ML-r2SCAN with HSE06 band edges predicts that P on S's site in Cu3NbS4 (P-43m) (in the growth that favours it most) (remark: further charges may be stable) has a ΔHf (EF = E_VBM + Eg/2) of 1.27 eV. ML-r2SCAN+rVV10 with HSE06 band edges predicts that the point defect N(Se) in TeSe (P1) (under the most favorable growth conditions for the defect) (remark: further charges may be stable) has a ΔHf (EF = E_VBM + Eg/2) of 3.40 eV. ML-r2SCAN with HSE06 band edges gives the point defect Sb(Ni) in AgNiSbS3 (P2_12_12_1) (under the most favorable growth conditions for the defect) (remark: further charges may be stable) a ΔHf (EF = E_VBM + Eg/2) of 1.01 eV. an ML model of the study of a defect (r2SCAN+rVV10, against HSE06's band edges, with one trapped carrier's self-interaction removed) gives Al on Mg's site in LiCa3YMg3S8 (R-3m) (remark: further charges may be stable) a ΔHf of the defect at EF = E_VBM + Eg/2 in its most favorable growth limit of -0.43 eV. an ML model of the study of a defect (r2SCAN, against HSE06's band edges) predicts that the point defect v(N) in Be4ThN4 (I4/mcm) (remark: further charges may be stable) has a ΔHf of the defect at EF = E_VBM + Eg/2 in its most favorable growth limit of 0.13 eV. ML-r2SCAN with HSE06 band edges gives the point defect Sn(Mg) in Mg2SnS4 (Cmce) (under the most favorable growth conditions for the defect) (remark: further charges may be stable) a ΔHf (EF = E_VBM + Eg/2) of 0.13 eV. ML-r2SCAN with HSE06 band edges gives the point defect In(Cd) in Cu2CdGeTe2S2 (C2) (under the most favorable growth conditions for the defect) (remark: further charges may be stable) a ΔHf (EF = E_VBM + Eg/2) of 0.41 eV. an ML model of the study of a defect (r2SCAN+rVV10, against HSE06's band edges) gives the point defect H(i) in LiNbS2 (P6_3/mmc) (remark: further charges may be stable) a ΔHf of the defect at EF = E_VBM + Eg/2 in its most favorable growth limit of 1.76 eV.